ML-HSE gives Li on Ca's site in Ca3ZrSi2O9 (P21/c) (remark: further charges may be stable) a charge-state transition level (+1/0) referenced to the VBM of 0.19 eV.
ML-r2SCAN+rVV10 with HSE06 band edges predicts that a S-on-Sr antisite in BaSr3B12TeS24 (C222) (remark: further charges may be stable) has a charge-state transition level (+1/0) referenced to the VBM of 0.40 eV.
ML-r2SCAN with HSE06 band edges gives W incorporated on the Nb sublattice in LuNbO4 (C2/c) (remark: further charges may be stable) a charge-state transition level (+1/0) referenced to the VBM of 3.91 eV.
ML-HSE gives Nd incorporated on the Ca sublattice in Ca4P6N12S (I-43m) (remark: further charges may be stable; 4f levels left out) a charge-state transition level (+1/0) referenced to the VBM of 4.77 eV.
ML-r2SCAN with HSE06 band edges predicts that Co incorporated on the Li sublattice in LiBa2ReN4 (P2_1/m) (remark: further charges may be stable) has a charge-state transition level (+1/0) referenced to the VBM of 2.21 eV.
ML-r2SCAN with HSE06 band edges predicts that an O interstitial in tetragonal Y2Ge2O7 (remark: further charges may be stable) has a charge-state transition level (+1/0) referenced to the VBM of 1.40 eV.
ML-DD-RSH-CAM gives an As interstitial in Cd3(AsS4)2 (P2_1/c) (remark: further charges may be stable) a charge-state transition level (+1/0) referenced to the VBM of 2.12 eV.
ML-r2SCAN with HSE06 band edges predicts that Cl on O's site in Mg3TeO6 (R-3) (remark: further charges may be stable) has a charge-state transition level (+1/0) referenced to the VBM of 4.21 eV.
ML-HSE gives a Mg-on-S antisite in MgZnScAlS5 (P2_1/m) (remark: further charges may be stable) a charge-state transition level (+1/0) referenced to the VBM of 2.39 eV.
ML-HSE predicts that a Si-on-Lu antisite in Lu6Si8Sn4O33 (C2/c) (remark: further charges may be stable) has a charge-state transition level (+1/0) referenced to the VBM of 4.27 eV.
ML-HSE predicts that B on N's site in Ba3B2N4 (P212121) (remark: further charges may be stable) has a charge-state transition level (+1/0) referenced to the VBM of 1.18 eV.
ML-DD-RSH-CAM predicts that a Mg-on-Na antisite in Na2MgH4 (I4/mmm) (remark: further charges may be stable) has a charge-state transition level (+1/0) referenced to the VBM of 5.08 eV.
ML-HSE gives a Ge interstitial in Sr5GeP2 (P2_1/c) (remark: further charges may be stable) a charge-state transition level (+1/0) referenced to the VBM of 0.46 eV.
ML-HSE gives Nd incorporated on the Sc sublattice in ZnSc2S4 (Fd-3m) (remark: further charges may be stable; 4f levels left out) a charge-state transition level (+1/0) referenced to the VBM of 0.01 eV.
ML-r2SCAN with HSE06 band edges predicts that V on Nb's site in K2TaNbO6 (R3) (remark: further charges may be stable) has a charge-state transition level (+1/0) referenced to the VBM of 1.40 eV.
ML-r2SCAN with HSE06 band edges gives vanadium incorporated on the Ga sublattice in SrGaTaO5 (C2/c) (remark: further charges may be stable) a charge-state transition level (+1/0) referenced to the VBM of 3.48 eV.
ML-r2SCAN with HSE06 band edges gives Zr incorporated on the Sm sublattice in CsSm(CO3)2 (C2/c) (remark: further charges may be stable; 4f levels left out) a charge-state transition level (+1/0) referenced to the VBM of 4.33 eV.
ML-r2SCAN with HSE06 band edges predicts that F on S's site in Sr3SiS (Imma) (remark: further charges may be stable) has a charge-state transition level (+1/0) referenced to the VBM of 0.69 eV.
ML-HSE gives Mg on Y's site in YWN3 (C2/c) (remark: further charges may be stable) a charge-state transition level (+1/0) referenced to the VBM of 0.28 eV.
ML-HSE predicts that interstitial H in Mo3Se2S4 (R3m) (remark: further charges may be stable) has a charge-state transition level (+1/0) referenced to the VBM of 1.04 eV.
ML-r2SCAN with HSE06 band edges gives an O-site vacancy in RaAg2MgV2O8 (P-3) (remark: further charges may be stable) a charge-state transition level (+1/0) referenced to the VBM of 2.61 eV.
ML-HSE predicts that Ta incorporated on the Al sublattice in InAl2As3 (Cc) (remark: further charges may be stable) has a charge-state transition level (+1/0) referenced to the VBM of 0.92 eV.
ML-r2SCAN with HSE06 band edges predicts that Sm incorporated on the Ag sublattice in SrAgF5 (C2/c) (remark: further charges may be stable; 4f levels left out) has a charge-state transition level (+1/0) referenced to the VBM of 0.96 eV.
ML-r2SCAN with HSE06 band edges predicts that vanadium incorporated on the Ti sublattice in SrTiSiO5 (C2/c) (remark: further charges may be stable) has a charge-state transition level (+1/0) referenced to the VBM of 2.53 eV.
ML-HSE gives H in an interstitial position in YZr2Ni3InBi2 (Imm2) (remark: further charges may be stable) a charge-state transition level (+1/0) referenced to the VBM of 0.46 eV.
ML-HSE gives Cl on Se's site in PtGeSe (Pca21) (remark: further charges may be stable) a charge-state transition level (+1/0) referenced to the VBM of 0.80 eV.
ML-HSE gives vanadium incorporated on the Ga sublattice in SbGaN2 (C2/m) (remark: further charges may be stable) a charge-state transition level (+1/0) referenced to the VBM of 0.43 eV.
ML-r2SCAN+rVV10 with HSE06 band edges gives W on Ta's site in Ta6O13(TeO3)2 (P63/m) (remark: further charges may be stable) a charge-state transition level (+1/0) referenced to the VBM of 3.17 eV.
ML-HSE gives H in an interstitial position in Ti2Ni2GaSb (I-42d) (remark: further charges may be stable) a charge-state transition level (+1/0) referenced to the VBM of 0.67 eV.
ML-HSE predicts that Tm on K's site in K8Zn11GeS16 (C2) (remark: further charges may be stable; 4f levels left out) has a charge-state transition level (+1/0) referenced to the VBM of 2.24 eV.
ML-DD-RSH-CAM predicts that Nb incorporated on the Si sublattice in ordered CdSiAs0.5P1.5 (C2) (remark: further charges may be stable) has a charge-state transition level (+1/0) referenced to the VBM of 0.64 eV.
ML-DD-RSH-CAM predicts that an O-site vacancy in NiCoO2 (P3m1) (remark: further charges may be stable) has a charge-state transition level (+1/0) referenced to the VBM of 1.55 eV.